Estimates for ideal, clean interfaces

Crystal & Theory & Remark & Work of separation [J/m²] \\
\hline
Ta5B6(010) with a Pb(100) overlayer & estimated r²SCAN+rVV10 & - & 2.02 \\
CrO2(100) with a Ru2B3(10-10) overlayer & estimated r²SCAN+rVV10 & - & 2.69 \\
ZnCr2O4(110) with an InGaAs2(100) [zincblende (110)] overlayer & estimated r²SCAN+rVV10 & - & 1.36 \\
HfSiO4(110) with a Ru2B3(10-12) overlayer & estimated r²SCAN+rVV10 & this method failed a lab check: work of separation & 1.19 \\
CaCd2As2(10-11) with a monoclinic HfO2(10-1) overlayer & estimated r²SCAN+rVV10 & - & 0.94 \\
Pnma IrSi(101) on Im-3m Ta(100) & estimated r²SCAN+rVV10 & - & 4.59 \\
PdSi(011)/Mo(110) interface & estimated r²SCAN+rVV10 & this method has passed no lab check, and failed one on pairs that react & 3.78 \\
GaAs(100) with a Pd(100) overlayer & estimated r²SCAN+rVV10 & this method failed a lab check: work of separation & 3.35 \\
Ce(111) on ReB2(10−10) (rhenium diboride structure) & estimated r²SCAN+rVV10 & this method has passed no lab check, and failed one on pairs that react & 4.17 \\
Co2B(110) with a Cu3Sn(001) overlayer & estimated r²SCAN+rVV10 & - & 3.37 \\
Hf3Si2(100) with a Sr(0001) overlayer & estimated r²SCAN+rVV10 & - & 1.66 \\
LaScO3(010)/Au(111) interface & estimated r²SCAN+rVV10 & this method failed a lab check: a work of adhesion's change between two substrates & 1.14 \\
ThN(100) with a NiB(111) overlayer & estimated r²SCAN+rVV10 & - & 2.66 \\
Ba2Nb5O9(001) with a MoP(10-11) overlayer & estimated r²SCAN+rVV10 & - & 1.91 \\
RhSi(100) with a PtAl(110) overlayer & estimated r²SCAN+rVV10 & - & 3.01 \\
P63/mmc Ru(0001) on F-43m CdTe(111)B & estimated r²SCAN+rVV10 & this method failed a lab check: work of separation & 2.15 \\